Estimated by a model fitted to DFT

Task: estimate the estimated HSE06 result for a carbon-on-oxygen substitution neighboring an arsenic-on-hafnium substitution in hafnon (HfSiO4) (remark: shallow levels aren't counted).
Answer: transition level (5+/3+) above Ev 1.85 eV